# Machine-learning estimates for materials that may not exist (not first-principles results)

Task: estimate the ML-HSE result for Mg on Y's site in YSF (P4/nmm) (remark: further charges may be stable).
Answer: (0/-) thermodynamic transition level above the valence band edge 0.32 eV

Q: What does ML-r2SCAN+rVV10 give for the (201) surface of K2In2As2S (C2/m)?
A: The ionization potential (IP) is 4.04 eV.